Estimated by a model fitted to DFT

crystal, space group, system, method, result
monoclinic HfO2, -, Si_Hf-Be_i complex, ML-HSE06, energy released by the reaction Si_Hf(0) + Be_i(+2) → Si_Hf–Be_i(+2) 1.22 eV
InGaZnO4, P2/m, "calcium at a gallium site next to the zinc vacancy, an ordered alloy", estimated HSE06, binding energy (positive if they attract) (Ca_Ga(-1) + v_Zn(-2) → Ca_Ga–v_Zn(-3)) -0.53 eV
bixbyite In2O3, Ia-3, V_In-Li_i complex, ML-estimated HSE06, fixed-charge binding energy (q = +2) 0.56 eV
4H-SiC, -, S at a Si site beside B replacing a Si atom, ML-HSE06, fixed-charge binding energy (q = +1) 1.12 eV
Si-I, -, complex of Mg at a site normally held by Si and the Zn-on-Si substitution at nearest-neighbour separation, estimated HSE06, pair binding energy for a Fermi level at the valence band's top 1.81 eV
monoclinic ZrO2, -, F_i-Li_i pair, ML-estimated HSE06, binding energy (positive if they attract) (between neutral defects) 4.41 eV
zinc-blende GaAs, -, Ga on As's site next to interstitial Fe, ML-predicted HSE06, fixed-charge binding energy for Ga_As(-2) + Fe_i(+1) → Ga_As–Fe_i(-1) 1.07 eV